Machine-learning estimates for real and hypothetical materials

formula  symmetry  functional  result
NiO(100) [Fm3̄m]/InP(110) [F4̄3m] interface, coincidence cell 2  -  ML-r2SCAN+rVV10  interfacial dipole energy -0.25 eV
Rb₂Na₂AcAtBr₈  Fm3̄m, cubic  ML-HSE06 hybrid DFT  predicted band-gap energy (incl. SOC) 2.66 eV
Ir₄Ga₃Sc  P4/mmm, tetragonal  ML-r2SCAN meta-GGA  absorptive part of the interband relative permittivity at 1 eV 26.5
Sr2Gd2O5  P4mm  ML-r2SCAN+rVV10  energy advantage of parallel spin alignment over the best alternative arrangement -4 meV per magnetic atom
Y₂TiCrO₈  I4̄, tetragonal  ML-r2SCAN meta-GGA  predicted direct-gap volume deformation potential a_V -1.01 eV
Pt₇ZnBi₂P₂  I4/mmm, tetragonal  ML-r2SCAN meta-GGA  elastic stiffness constant C13 113 GPa
Hf₄IrAs  P4/mcc, tetragonal  ML-r2SCAN meta-GGA  ρλ along the most favorable axis 14.1 ×10⁻¹⁶ Ω m²
Ba₅Bi₂OS  R3, rhombohedral  ML-r2SCAN+rVV10  shear wave velocity 1.70 km/s